trigonal K3ScNp2O9 (P-3m1); ML-DFT (r2SCAN); hole effective mass: 17 m₀
orthorhombic Ba4Ca3Zr3Te11Se2 (Ama2); ML-r2SCAN+rVV10; hole effective mass: 0.6 m₀
tetragonal KTl8ScTe6 (I4/m); ML-r2SCAN+rVV10; hole effective mass: 0.4 m₀
Y2NP (R3m); ML-DFT (r2SCAN); hole effective mass: 0.5 m₀
NaBiTeSe (R3m); ML-r2SCAN+rVV10; hole effective mass: 1.0 m₀
CaLa(O2)2F (P-1); ML-DFT (r2SCAN); hole effective mass: 4 m₀
tetragonal K2Na3SbSe5S4 (I4/mcm); ML-r2SCAN+rVV10; hole effective mass: 2.3 m₀
triclinic Sr2(C2O4)(HPO3)2·4H2O (P-1); ML-DFT (r2SCAN); hole effective mass: 17 m₀
monoclinic RbYMgS3 (P21/m); ML-r2SCAN+rVV10; hole effective mass: 1.7 m₀
monoclinic K2Zn2Ga4PdCl12 (P21); ML-r2SCAN+rVV10; hole effective mass: 5 m₀
RaScF5 (C2/c); ML-DFT (r2SCAN); hole effective mass: 10 m₀
monoclinic C14H12CuP6NiO2 (C2/c); ML-r2SCAN+rVV10; hole effective mass: 9 m₀
triclinic RbLi2YCl6 (P-1); ML-r2SCAN+rVV10; hole effective mass: 5 m₀
orthorhombic BaRaMgAs2 (Cmc21); ML-r2SCAN+rVV10; hole effective mass: 0.6 m₀
Na2TeO4 (P21/c); ML-r2SCAN+rVV10; hole effective mass: 9 m₀
monoclinic Li2CrCl4 (C2/c); ML-r2SCAN+U+rVV10; hole effective mass: 8 m₀
triclinic Cu5TaO6 (P-1); ML-r2SCAN+U; hole effective mass: 6 m₀
monoclinic Zr2(AsO4)2(SO4) (Cc); ML-DFT (r2SCAN); hole effective mass: 8 m₀
MgNiO2 (P4/mmm); ML-r2SCAN+U; hole effective mass: 1.5 m₀
monoclinic MnI2·2H2O (C2/m); ML-r2SCAN+U; hole effective mass: 1.4 m₀
monoclinic CaTb2S4 (C2); ML-DFT (r2SCAN); hole effective mass: 0.9 m₀
monoclinic C8Rb8BrPO2 (P21); ML-r2SCAN+rVV10; hole effective mass: 5 m₀
tetragonal ordered Cs0.5Na0.5Cl (P4/nmm); ML-r2SCAN+rVV10; hole effective mass: 3.2 m₀
orthorhombic Ba6Si3Pd4Se14S2 (Pnma); ML-r2SCAN+rVV10; hole effective mass: 3.2 m₀
rhombohedral Y3Al4Bi2B3O19 (R3); ML-r2SCAN+U; hole effective mass: 9 m₀
orthorhombic Li7AgF16 (Cmce); ML-DFT (r2SCAN); hole effective mass: 7 m₀
orthorhombic CsKTiF6 (Pbcm); ML-DFT (r2SCAN); hole effective mass: 21 m₀
rhombohedral FePtInO5 (R3m); ML-r2SCAN+U; hole effective mass: 2.8 m₀
monoclinic LaAsO4 (P21/c); ML-DFT (r2SCAN); hole effective mass: 5 m₀
orthorhombic BaCaCdAs2 (Immm); ML-HSE06 + spin-orbit coupling; hole effective mass: 0.4 m₀
orthorhombic NaLuZnS3 (Cmcm); ML-r2SCAN+rVV10; hole effective mass: 0.9 m₀
triclinic CeH18C18N3O10 (P-1); ML-r2SCAN+rVV10; hole effective mass: 32 m₀